# Approximate values from a learned model for real and hypothetical materials (not calculations)

tetragonal Ti5Te4(110)/tetragonal Sr2TiO4(001) Schottky contact; ML-r2SCAN+rVV10 with HSE06 band edges (remark: this method failed a lab check); n-type Schottky barrier: 0.12 eV
N8O6P6Sr3(0001) slab (P-3), from the bulk band edges; ML-HSE06; VBM depth below vacuum: 4.68 eV